Machine-learning estimates for real and hypothetical materials (not simulated directly).

When cubic Cr4ScTa (space group No. 216) is calculated with ML-BEEF-vdW, the density is 8.59 g/cm³.

When Lu2CBi (space group P63/mmc) is calculated with ML-r²SCAN, the density is 11.2 g/cm³.

When monoclinic Co3F8Rb2 (space group No. 12) is calculated with ML-r²SCAN+U, the density is 3.82 g/cm³.

We ran ML-LDA on tetragonal Al3Hf2Mg3Rh3Sc6 (space group No. 140) and found that its density is 5.55 g/cm³.

We ran ML-r²SCAN on rhombohedral Rh36Sn23Ti (space group No. 146) and found that its density is 10.3 g/cm³.

When trigonal As4HfLu7O20 (space group No. 158) is calculated with ML-r²SCAN+rVV10, the density is 7.97 g/cm³.

We ran ML-r²SCAN+rVV10 on LiW2O4IBr4 (space group P-1) and found that its density is 5.42 g/cm³.

We ran ML-r²SCAN+rVV10 on triclinic C15H19IN2O4Te2 (space group No. 1) and found that its density is 2.30 g/cm³.